tetragonal CoCu2Pd9 (P4/mmm), (001) slab; ML-RPBE; adsorption energy of atomic oxygen at the GGA-RPBE level: 1.19 eV
orthorhombic Ac4BiNOSn (Pmn21), (010) slab; ML-RPBE; adsorption energy of atomic hydrogen at the GGA-RPBE level: -0.41 eV